{"compound": "Nb1 P2 Se6", "space_group": "P1, #1", "method": "ML-r²SCAN+rVV10", "predicted band gap [eV]": 0.33}
{"compound": "Y2Zr3Ta2C6 (yttrium zirconium tantalum carbide)", "space_group": "R-3m, #166", "method": "ML-r2SCAN", "unscreened plasma frequency [eV]": 2.91}
{"compound": "SrHf4(VO4)6", "space_group": "R-3", "method": "ML-r2SCAN", "remark": "without LO-TO splitting", "maximum zone-center phonon frequency (no LO-TO splitting) [1/cm]": 1031}
{"compound": "crystalline TiN on top of a-ZrO2", "method": "ML-r2SCAN", "remark": "a learned potential made the glass", "rigid work of separation [J/m²]": 2.01}
{"compound": "Ni3Os on amorphous HfSiO4", "method": "ML-r2SCAN", "remark": "a learned potential made the glass; this method failed a lab check", "WF_eff [eV]": 4.54}
{"compound": "Al2 Hf2 Ni1 Pt3 Sb1", "space_group": "F-43m, #216", "method": "ML-r²SCAN, quasi-harmonic to first order", "α_V/3 at room temperature (r2SCAN) [ppm/°C]": 7.8}
{"compound": "bilayer SiAs2", "method": "ML-r²SCAN+rVV10", "remark": "this method failed a lab check", "work of separation [J/m²]": 0.291}
{"compound": "hafnium (Hf)", "space_group": "P63/mmc, #194", "system": "dilute Nb impurity", "method": "ML-r2SCAN", "solution enthalpy referenced to the pure solute element [eV]": 0.64}